Crystal, Theory, Remark, Hole barrier from the first layer into the second [eV]
KNbO3/KNb0.75Ta0.25O3 interface (substrate: AgNbO3(001)), an ML model of a dielectric-dependent hybrid + spin-orbit coupling, this method failed a lab check, 0.1